Compound  Symmetry  Theory  Remark  Predicted VBM–CBM gap [eV]
Sc2MgIrO6  P21/c, monoclinic  ML-hybrid DFT (HSE06)  -  1.56
Ba6LiReCN8  P-1, triclinic  ML-DD-r2SCANH with spin-orbit coupling  -  2.62
H43C22N7O8  P21/c, monoclinic  ML-hybrid DFT (HSE06)  -  4.49
CaTi2Zn4Pd2O4  C2/c, monoclinic  ML-hybrid DFT (HSE06)  -  0.00
LiNbAg2S4  Cmme, orthorhombic  ML-hybrid DFT (HSE06)  -  2.42
Er4O4Se3  I4/m, tetragonal  ML-hybrid DFT (HSE06)  4f levels left out  2.10
Ba2P6O17  P21, monoclinic  ML-hybrid DFT (HSE06)  -  7.46
Cs6AgAs4P4  P-3m1, trigonal  ML-hybrid DFT (HSE06)  -  0.82
Hf2RuAu6  C2/m, monoclinic  ML-hybrid DFT (HSE06)  -  0.00
Na6LiPbBr4Cl5  P-1, triclinic  ML-DD-r2SCANH with spin-orbit coupling  -  5.73
ZnGa9Sb9S  R3m, rhombohedral  ML-HSE06+D3  -  0.64
Rb2LiYCl6  Ibam, orthorhombic  ML-hybrid DFT (HSE06)  -  6.26
Tb2MgAl4Se2S8  Cc, monoclinic  ML-DD-RSH-CAM with spin-orbit coupling  4f levels left out  3.84
Li3GeAs3Te7  P1  ML-HSEsol  -  0.90
Ge3MnS4  P-43m, cubic  ML-hybrid DFT (HSE06)  -  1.47
CaPtSn2O6  Cmmm, orthorhombic  ML-hybrid DFT (HSE06)  -  1.03
BCl3  P63/m  ML-HSE06+D3  -  6.25
C4H6O6Ni  P21/c, monoclinic  ML-hybrid DFT (HSE06)  -  4.92
CdAlAsSe  R3m, rhombohedral  ML-hybrid DFT (HSE06)  -  2.01
Ta2V3Mn  P63/mmc, hexagonal  ML-hybrid DFT (HSE06)  -  0.00
Ge3SeO2  P21/m, monoclinic  ML-hybrid DFT (HSE06)  -  1.30
Er3CoLaS7  P63, hexagonal  ML-hybrid DFT (HSE06)  4f levels left out  1.93
TlCuAl2Te4  I-4, tetragonal  ML-DD-RSH-CAM with spin-orbit coupling  -  1.55
Tl2GeSiTe4  Cm, monoclinic  ML-hybrid DFT (HSE06)  -  0.92